Estimates, from a fitted model

# ML-estimated lattice constant c [Å]; ML-estimated highest zone-center phonon frequency [cm⁻¹]; ML-estimated melting point [K]; ML-estimated polycrystalline shear modulus [GPa]; ML-estimated room-temperature thermal conductivity [W/m·K]
ZnPt₂ [P6/mmm] = 5.71 220 1564 68 55
Fe₀.₉₉Co₀.₀₁Pt [P4/mmm] = 3.847 240 1851 92 68
SrCdSbF [P4/nmm] = 9.42 240 1306 21.1 1.54
RbYF₄ [P3₂] = 8.54 440 1206 20.7 2.04
ErFe2B2Si [I4/mmm] = 6.32 680 1817 100 11.2
F₆GaK₂Li [R3̄m] = 14.72 560 1123 28.1 2.82
Y₂VO₂ [I4/mmm] = 10.30 460 2096 73 4.18
Zr(NiGe)₆ [P6/mmm] = 7.74 320 1433 81 12.9
Pr₂Ge₂O₇ [P4₁2₁2] = 9.71 850 1713 50 2.12
Sn₂Ni [I4/mcm] = 5.89 200 991 39.5 47.6
EuCaSbO [P4/nmm] = 12.71 390 1746 26.0 2.43
samarium pyrogermanate (Sm₂Ge₂O₇) [P4₁2₁2] = 9.87 860 1764 55 2.62
DyW₂Zr₂ [I4/mmm] = 15.82 220 2019 42.0 21.1
Al0.75B3.472C [R-3m] = 15.90 1400 2322 159 41.0
Fe₄Ge₂Nd [P4₂/mnm] = 4.299 300 1506 54 6.1
EuGa₃(TmO₃)₄ [R32] = 9.94 740 2076 69 3.75
Ca₅Gd₈Zn₄O₂₁ [I4/m] = 8.24 650 2021 65 1.83
Ta₄AgS₈ [P6₃/mmc] = 14.01 430 1666 39.4 3.15
Ca₀.₉₂Yb₀.₀₈Cd₂ [P6₃/mmc] = 7.91 190 987 23.1 27.6
MnFeH₆ [R3̄] = 7.89 2100 696 40.1 4.10
Nb₂As₀.₉₁S₀.₀₉C [P6₃/mmc] = 12.23 620 2507 121 25.1
La₂Sn₁₇ [R3̄m] = 10.12 160 757 20.2 17.1
LiAl0.07Co0.93O2 [R-3m] = 15.64 610 1729 92 8.5
Ho₂Pt₂Pb [P4/mbm] = 3.982 170 1873 39.0 22.8
Ni2Hg3Se3 [R3] = 10.02 240 898 21.0 9.1
Zr₃RhF₁₅ [R3m] = 13.37 710 913 26.4 1.68
Zn₀.₉₉Cu₂Sn₁.₀₁Se₂.₇S₁.₃ [I4̄] = 10.65 310 1147 26.5 2.99
NbPdSn [P63/mmc] = 6.55 220 1562 46.2 7.4